Learned estimates of DFT results (not calculations):

Cs2BeSiS4 in #70, (012) face by ML-r²SCAN+rVV10 -> VBM depth below vacuum 4.7 eV
amorphous In10S74Te16 by ML-r²SCAN+rVV10 (remark: a learned potential made the glass) -> tensile modulus 17 GPa
La6Y2BiP2Se5 in #166 by ML-r2SCAN meta-GGA -> ρ(300 K) 37 μΩ-cm
amorphous Zr76B14Ta10 by ML-r2SCAN meta-GGA (remark: a learned potential made the glass) -> formation energy per atom 0.0 eV/atom